Estimated by a model fitted to DFT

| crystal | method | remark | work of interfacial separation [J m-2] |
|---|---|---|---|
| P6₃/mmc MnSb(10-10)/Fm-3m La(111) interface | surrogate r2SCAN+rVV10 | - | 2.31 |
| P-3m1 Nd₂O₂Se(01-11)/Fm-3m LiF(100) interface | surrogate r2SCAN+rVV10 | - | 0.58 |
| Pa-3 FeS₂(100)/Fm-3m CaO(100) interface | surrogate r2SCAN+rVV10 | - | 0.56 |
| Pbam Ru₅Si₃(110)/Pm-3m RuAl(111) interface | surrogate r2SCAN+rVV10 | - | 4.82 |
| I41/amd MoB(001) on P-3m1 MgI2(01-11) | surrogate r2SCAN+rVV10 | this method failed a lab check: work of separation | 0.52 |
| Fm-3m MgO(100)/Fdd2 Sr₃As₄(010) interface | surrogate r2SCAN+rVV10 | - | 0.43 |
| Fm-3m Fe₃Al(111)/P6/mmm TaB₂(0001) interface | surrogate r2SCAN+rVV10 | - | 4.23 |
| P4/mmm CuAu(101)/Pm-3m CsPbBr₃(100) interface | surrogate r2SCAN+rVV10 | this method failed a lab check: work of separation | 0.71 |
| Pm-3m HoHg(100)/Im-3m Ra(110) interface | surrogate r2SCAN+rVV10 | - | 1.45 |
| P-3m1 Sb₂Te(0001)/R-3m NaInS₂(10-14) interface | surrogate r2SCAN+rVV10 | this method failed a lab check: work of separation | 0.31 |
| P6/mmm ThIr₅(0001)/Pm-3m Na₃OCl(100) interface | surrogate r2SCAN+rVV10 | this method failed a lab check: work of separation | 1.94 |
| I4/mmm Mn₂Au(001)/P6/mmm TaB₂(10-11) interface | surrogate r2SCAN+rVV10 | - | 3.53 |
| I4/mmm In(110)/Pm-3m PdCu₃(110) interface | surrogate r2SCAN+rVV10 | - | 2.7 |
| P6₃/mmc AlTi₄N₃(0001)/Pm-3m BaNbO₃(111) interface | surrogate r2SCAN+rVV10 | - | 2.89 |
| Fm-3m Cu(110)/P-31c Ti₃O(10-10) interface | surrogate r2SCAN+rVV10 | - | 3.75 |
| P6/mmm TaB₂(0001)/Fm-3m La(100) interface | surrogate r2SCAN+rVV10 | - | 3.82 |